These calculated values have been blurred a little, so none is exact

hexagonal La2O3 (P-3m1), N on O's site next to Sr on La's site / approximate HSE06 / ε(-/2-) − Ev 2 eV
zinc-blende GaP, (O_P + O_P) complex / approximate HSE06 (remark: the host may rearrange around O_P–O_P(0)) / ε(2+/0) − Ev 0.89 eV
cubic GaAs, (As_Ga + S_As) complex / approximate HSE06 (remark: at or just beyond a band edge in HSE06) / ε(+/-) − Ev 1.2 eV
rhombohedral perovskite LaAlO₃, (Vac_Al + Vac_O) complex / approximate HSE06 (remark: the host may rearrange around v_Al–v_O(+2); the host may rearrange around v_Al–v_O(+1)) / ε(2+/+) − Ev 0.5 eV
wurtzite GaN (P63mc), F on N's site next to Si on Ga's site / approximate HSE06 / ε(3+/+) − Ev 2.52 eV
sapphire (Al₂O₃), (Si_Al + Y_Al) complex / approximate HSE06 / ε(+/-) − Ev 6.42 eV
h-BN (P6₃/mmc, #194), (Si_B + Vac_N) complex / approximate HSE06 / ε(-/2-) − Ev 4.67 eV
HfO₂ (Pca2₁, #29), (Si_Hf + Ti_Hf) complex / approximate HSE06 / ε(-/2-) − Ev 4.98 eV
4H-SiC (P63mc), interstitial C next to interstitial F / approximate HSE06 (remark: the host may rearrange around C_i–F_i(+1); the host may rearrange around C_i–F_i(0)) / ε(+/0) − Ev 1.62 eV
β-Ga₂O₃, (Be_Ga + N_O) complex / approximate HSE06 / ε(-/2-) − Ev 3.4 eV
hafnon (HfSiO₄), N_O / approximate HSE06 / ε(0/-) − Ev 2.19 eV
diamond-cubic Ge (Fd3̄m, #227), (B_Ge + N_Ge) complex / approximate HSE06 / ε(-/3-) − Ev 0.58 eV
alpha-quartz SiO2 (P3221), B on Si's site next to P on Si's site / approximate HSE06 / ε(+/0) − Ev 0.38 eV
HfZrO₄ (Pc, #7), (La_Hf + Sr_Hf) complex, ordered alloy / approximate HSE06 (remark: the host may rearrange around La_Hf–Sr_Hf(-1)) / ε(-/3-) − Ev 1.11 eV
wurtzite ZnO (P6₃mc, #186), (Ag_Zn + Li_Zn) complex / approximate HSE06 / ε(-/2-) − Ev 1.97 eV
wurtzite AlN (P6₃mc, #186), (Ga_Al + Vac_N) complex / approximate HSE06 / ε(3+/2+) − Ev 1.01 eV
beta-Si₃N₄, (Hf_Si + Hf_Si) complex / approximate HSE06 / ε(-/2-) − Ev 4.66 eV
cubic Sc2O3 (Ia-3), F on O's site next to Si on Sc's site / approximate HSE06 / ε(0/2-) − Ev 5.24 eV
monoclinic ZrO2 (P21/c), Sc on Zr's site next to Ti on Zr's site / approximate HSE06 (remark: the host may rearrange around Sc_Zr–Ti_Zr(+1)) / ε(+/0) − Ev 0.43 eV
2H-MoS₂ (P6₃/mmc, #194), (F_S + O_S) complex / approximate HSE06 / ε(0/-) − Ev 1.25 eV
C (Fd-3m), O on C's site / approximate HSE06 / ε(+/0) − Ev 2.16 eV
zinc-blende ZnSe (F-43m), Cl on Se's site next to interstitial H / approximate HSE06 (remark: Cl_Se–H_i(+2) is lower with its parts further apart) / ε(2+/0) − Ev 0.99 eV
Cu2O (Pn-3m), Cl on O's site next to Zn on Cu's site / approximate HSE06 (remark: Cl_O–Zn_Cu(+2) is lower with its parts further apart) / ε(2+/+) − Ev 0.03 eV
CaF₂ (Fm3̄m, #225), (La_Ca + Hᵢ) complex / approximate HSE06 (remark: the host may rearrange around La_Ca–H_i(-1)) / ε(0/-) − Ev 8.75 eV
cubic Y2O3 (Ia-3), Zr on Y's site next to a vacancy of O / approximate HSE06 / ε(3+/2+) − Ev 2.76 eV
diamond cubic Si (Fd3̄m, #227), (Au_Si + Bi_Si) complex / approximate HSE06 / ε(0/-) − Ev 0.15 eV
Si2N2O (Cmc21), C on N's site next to a vacancy of O / approximate HSE06 (remark: at or just beyond a band edge in HSE06) / ε(2-/3-) − Ev 6.63 eV